Machine-learning estimates for real and hypothetical materials (not first-principles results):

Task: estimate the ML-HSE result for amorphous Ge19Si4Se55S22 (at.%) (remark: a learned potential made the glass).
Answer: predicted gap without tail states 2.60 eV

Q: What does ML-HSE06 with spin–orbit coupling give for the InxGa1−xSb (x = 0.25)/GaAs1−xSbx (x = 0.875) heterojunction on InAs0.5625Sb0.4375(110) (remark: this method failed a lab check)?
A: The electron barrier from the first layer into the second is -0.19 eV.

Q: What does ML-r²SCAN give for IrAlSi (space group Amm2, orthorhombic)?
A: The predicted band gap is 0.00 eV.

Task: estimate the ML-HSE06 with spin–orbit coupling result for the AlAs1−xSbx (x = 0.125)/In0.25Al0.25Ga0.5Sb heterojunction on InP(001) (remark: this method failed a lab check).
Answer: electron barrier from the first layer into the second 0.25 eV

Task: estimate the ML-HSE result for H_i in BiInS3 (space group Pnma, orthorhombic) (remark: further charges may be stable).
Answer: transition level above valence band (+1/0) 2.15 eV

Task: estimate the ML-r²SCAN result for amorphous Si0.72Mg0.21Y0.07O1.19N0.38 (remark: a learned potential made the glass).
Answer: formation energy -2.47 eV/atom

Q: What does ML-r²SCAN give for the (131) surface plane of Zr2Ni2Au (space group Cmcm, orthorhombic)?
A: The surface energy is 1.79 J/m².

Task: estimate the ML-r²SCAN+rVV10 result for the (131) surface plane of LaMnRh (space group Cmcm, orthorhombic).
Answer: work function 3.20 eV

Task: estimate the ML model of a learned potential result for amorphous (SiO2)0.822(Ta2O5)0.111(MgO)0.067.
Answer: density 3.24 g/cm³

Task: estimate the ML-r²SCAN result for tetragonal ErOCl (T/K = 300).
Answer: isotopically pure lattice thermal conductivity 5.2 W/(m K)

Task: estimate the ML-HSE result for FrNpBr6 (space group Pbca, orthorhombic).
Answer: predicted band gap 1.64 eV

Task: estimate the ML-r²SCAN result for Zr3Rh on amorphous ZrO2 (remark: a learned potential made the glass).
Answer: unrelaxed work of separation 3.97 J/m²